Provenance: each value below was estimated by a machine-learned model emulating the named method, and none was calculated or measured. Some random noise has been added.

As for a complex of Na on the Ge sublattice and the Ta_i defect at nearest-neighbour separation in Ge, the binding energy (cost of moving the two defects far apart, all species neutral) with ML-predicted HSE06 comes out at 2.38 eV.
What does ML-predicted r2SCAN+rVV10 give for the relaxed separation energy per unit area of the Cr(110)/LaOBr(001) (matlockite structure) interface after the addition of 3.9 H atoms per square nanometre (remark: this method failed a lab check: a work of adhesion's change between two substrates)? about 0.5 J/m².
With the ML-predicted HSE06 functional, the pair binding energy for an extra Ni atom between lattice sites paired with Si occupying one N site at nearest-neighbour distance in wurtzite AlN (remark: all defects neutral) works out to 5.3 eV.
Evaluating the neutral-state binding energy for the nearest-neighbour pair of Zn at an interstitial site and Pt on a host lattice site in silicon with ML-predicted HSE06 gives about 1.52 eV.
Checked the ML-predicted r2SCAN interfacial segregation energy (energy at the preferred interface site, taking the semiconductor interior as zero) for Se occupying one Ge site where Y5Ge3 meets Ge(111) (remark: an idealized interface) and got -3.3 eV.
Method: ML-predicted HSE06; property: neutral-pair binding energy (positive when the pair is more stable than its separate neutral parts); structure: a defect pair in Ge (Fd-3m) with the Ta_i defect next to Ta at a site normally held by Ge; value: 1.72 eV.
Based on ML-predicted r2SCAN, the segregation energy for the B_i defect at the Si(001) face beneath a layer of Y2In (remark: an idealized interface) is estimated at -3.08 eV.
The ML-predicted HSE06 result for the association energy (energy released on pairing, with all species neutral) of Ru substituting for Ca next to an extra F atom between lattice sites in CaF2 is 6.45 eV.
For an interface between PdGe and Ge(001) containing Be occupying one Ge site (remark: an idealized interface), ML-predicted r2SCAN gives the solute segregation energy (energy with the dopant at its preferred interface site less that with it in the semiconductor) as -1.0 eV.
The entry for a complex of the Ti-on-Ga substitution and Al at an interstitial site at nearest-neighbour separation in Ga2O3 (C2/m) (remark: all defects neutral) records the ML-predicted HSE06 pair binding energy as -0.4 eV.
The short answer is that the ML-predicted HSE06 binding energy (energy released when two neutral defects form a neutral pair) for Sb substituting for Ge with Hf at a site normally held by Si as its nearest neighbour in SiGe, ordered as zinc blende (the real alloy is random) is 1.4 eV.
The bulk-to-interface segregation energy for Ag at an interstitial site at an interface site in the ScZn (relaxed from COD 1527719)/Si(001) stack (remark: an idealized interface), according to ML-predicted r2SCAN, is -2.6 eV.
The neutral-pair binding energy (positive when the pair is more stable than its separate neutral parts) for an extra Co atom between lattice sites and the Ba-on-In substitution side by side in zinc-blende InP, according to ML-predicted HSE06, is about 1.29 eV.
If you need the neutral-pair binding energy for In occupying one Hf site adjacent to Mo substituting for Hf in monoclinic HfO2, ML-predicted HSE06 gives 1.4 eV.
The short answer is that the ML-predicted r2SCAN segregation energy (dopant energy at the best interface site minus that inside the semiconductor) for As at a site normally held by Si sitting between the Ta2B film and the Si(001) surface (remark: an idealized interface) is -0.48 eV.
ML-predicted HSE06 | Si containing interstitial Pd attached to a vacancy decorated with four Zn on adjacent substitutional sites | trap binding energy (last interstitial only, all species neutral, positive if trapped) | about 2.6 eV
